Surrogate-model predictions for real and hypothetical materials (not first-principles results)

According to ML-DFT-HSE06, the (10-1) face of monoclinic Ba$_2$MgO$_3$ (C2/c) (from the bulk band edges) has an electron affinity χ of -0.72 eV.

According to ML-r2SCAN+rVV10, monoclinic Sr$_3$Pt$_2$Sb$_4$ (C2/m) has an unscreened Drude plasma frequency ħω_p of 2.54 eV.

According to ML-r2SCAN shifted to the HSE06 gap, cubic CdGa$_2$S$_4$ (Fd-3m) has a direct absorption edge (α = 1 μm⁻¹) of 2.73 eV.

According to ML-DFT-r2SCAN, W2N2F (I4/mmm) has a modulus of elasticity of 264 GPa.